ML-r²SCAN gives orthorhombic calcium lanthanum germanide (Ca3La3Ge4) (Amm2, orthorhombic) a R(550 nm) of 47.8 %.
ML-r²SCAN predicts that TeAgAu (R-3) has a R(550 nm) of 37.7 %.